Estimated by a model fitted to DFT

formula	space group	case	functional	result
4H-SiC	-	one Ga atom in place of a host C atom in the first coordination shell of Sn substituting for C	ML-estimated HSE06	complex binding energy, Ga_C(+1) + Sn_C(+1) → Ga_C–Sn_C(+2) 0.71 eV
InGaZnO4	P2/m	P substituting for O and a single Li atom replacing Zn on neighbouring sites, an ordered alloy	ML-HSE06	binding energy, neutral complex from neutral partners 2.03 eV
AlN	-	Ca atom occupying an Al lattice site adjacent to an interstitial vanadium atom	estimated HSE06	E$_{bind}$ (positive means attraction) for $\mathrm{Ca_{Al}}^{-}$ + $\mathrm{vanadium_{i}}^{+}$ → ($\mathrm{Ca_{Al}}$-$\mathrm{vanadium_{i}}$)$^{0}$ 0.96 eV
HfZrO4	Pc	fluorine in place of one oxygen atom paired with a beryllium atom at an interstitial site, an ordered alloy	ML-predicted HSE06	binding energy with the Fermi level at the conduction band's bottom 0.9 eV
alpha-GaN	-	nearest-neighbor pair of lithium at a gallium site and arsenic replacing a gallium atom	surrogate HSE06	binding energy (Fermi level at the conduction band's bottom) 0.75 eV
beta-Ga2O3	C2/m	nearest-neighbour pair of a single Ni interstitial and substitutional Ca on the Ga site	ML-estimated HSE06	fixed-charge binding energy for Ca_Ga(0) + Ni_i(+2) → Ca_Ga–Ni_i(+2) 0.52 eV
alpha-quartz SiO2	P3221	H_i defect next to the Na-on-Si substitution	estimated HSE06	pair binding energy (Na_Si(+1) + H_i(+1) → Na_Si–H_i(+2)) 1.08 eV
m-ZrO2	-	complex of fluorine on the oxygen site and an extra, interstitial cobalt atom	ML-predicted HSE06	stabilization energy of the pair in F_O(0) + Co_i(-1) + e⁻ → F_O–Co_i(-2) 0.49 eV
2H-MoS2	P63/mmc	substitutional B on the Mo site directly beside one P atom in place of a host S atom	ML-estimated HSE06	fixed-charge binding energy for B_Mo(-1) + P_S(-1) → B_Mo–P_S(-2) 0.12 eV
C	Fd-3m	Ge-on-C substitution as a nearest neighbour of the Ru-on-C substitution	estimated HSE06	complex binding energy for total charge +1 -0.52 eV
diamond-cubic Ge	-	single Ga atom replacing Ge adjacent to Au on the Ge sublattice	ML-HSE06	energy gain upon Au_Ge(0) + Ga_Ge(-1) + 2 h⁺ → Au_Ge–Ga_Ge(+1) 0.51 eV
β-Si3N4	P63/m	nearest-neighbour configuration of P at a site normally held by Si and La occupying one Si site	surrogate HSE06	binding energy with the Fermi level at the valence band's top 0.2 eV